| Formula | Method | Remark | Work of separation with slabs frozen at the interface geometry [J/m^2] |
|---|---|---|---|
| amorphous Al2O3/crystalline Os3NbN4 interface | ML-r2SCAN meta-GGA | a learned potential made the glass | 1.2 |
| amorphous ZrO2/crystalline Ti3ZrN4 interface, with 2 O/nm² at the interface | ML-r2SCAN meta-GGA | a learned potential made the glass | 3.7 |
| amorphous HfO2/crystalline Ni3Mo interface | ML-r2SCAN meta-GGA | a learned potential made the glass | 2.3 |
| amorphous HfSiO4/largely disordered Hf3Ir interface, with 4.5 O/nm² at the interface | ML-r2SCAN meta-GGA | a learned potential made the glass | 2.8 |
| Zn3W on amorphous HfSiO4 | ML-r2SCAN meta-GGA | a learned potential made the glass | 0.6 |
| amorphous Al2O3/crystalline Ti3TaC4 interface | ML-r2SCAN meta-GGA | a learned potential made the glass | 1.1 |
| amorphous HfO2/InZr interface | ML-r2SCAN meta-GGA | a learned potential made the glass | 1.7 |
| amorphous Al2O3/CrTa interface | ML-r2SCAN meta-GGA | a learned potential made the glass | 2.8 |
| amorphous Al2O3/Cd3Bi interface | ML-r2SCAN meta-GGA | a learned potential made the glass | 0.5 |
| amorphous Al2O3/Ti3Pt interface | ML-r2SCAN meta-GGA | a learned potential made the glass | 3.4 |
| amorphous HfO2/Mo3Sb interface | ML-r2SCAN meta-GGA | a learned potential made the glass | 0.8 |
| Pb3Lu on amorphous Al2O3 | ML-r2SCAN meta-GGA | a learned potential made the glass | 0.9 |